Estimated by a model fitted to DFT

Compound, Space group, Case, Functional, Remark, Result
monoclinic HfO2, P21/c, Li interstitial adjacent to the Li_i defect, surrogate HSE06, -, binding energy (positive if they attract) (Li_i(-1) + Li_i(+1) → Li_i–Li_i(0)) 0.75 eV
α-Al2O3, R-3c, Be substituting for Al paired with Mg on the Al site, ML-estimated HSE06, -, neutral binding energy 0.88 eV
4H-SiC, -, bismuth on the carbon site next to phosphorus in place of one silicon atom, surrogate HSE06, shallow levels aren't counted, "+2/0 level, VBM-referenced 1.89 eV"
monoclinic ZrO2, P21/c, nearest-neighbor pair of germanium in place of one zirconium atom and boron in place of one zirconium atom, ML-HSE06, -, neutral-state association energy 0.59 eV